Machine-learning estimates, not calculations

Compound, Symmetry, System, Theory, Result
HfZrO4, -, "Ta_int carrying total charge +3, ordered ferroelectric", estimated r2SCAN, diffusion barrier 2.18 eV
Al2O3, C2/m, "Sr migration by the interstitial mechanism, θ-phase, charge +2", ML-HSE06, diffusion barrier 1.07 eV
monoclinic HfO2, -, O-site P with an adjacent O vacancy carrying total charge +3, ML-predicted HSE06, diffusion barrier 2.47 eV
zinc-blende ZnSe, -, +3 state of P in interstitial configuration, ML-r2SCAN, migration enthalpy 1.47 eV
HfSiO4, -, "interstitial Pd carrying total charge +4, zircon-type", estimated HSE06, long-range migration barrier 1.11 eV
tetragonal SrTiO3, -, interstitial Al atoms [+1], ML-predicted r2SCAN, diffusion barrier 1.17 eV
α-quartz SiO2, -, C_i in charge state -2, estimated r2SCAN, migration barrier 2.04 eV
GeO2, P42/mnm, "migration of interstitial N, rutile, charge -3", ML-predicted HSE06, long-range migration barrier 1.73 eV
ZrO2, -, "interstitial Zn atoms in the 0 charge state, tetragonal", surrogate r2SCAN, hopping barrier for long-range diffusion 1.25 eV
AlN, -, "As(i)^+3, wurtzite", surrogate r2SCAN, migration barrier 1.88 eV
In2O3, -, "Mn_In-V_In pair [-2], bixbyite", estimated r2SCAN, diffusion barrier 2.26 eV
GaN, P63mc, "Zr migration by the interstitial mechanism, wurtzite, charge +4", estimated r2SCAN, migration barrier 1.7 eV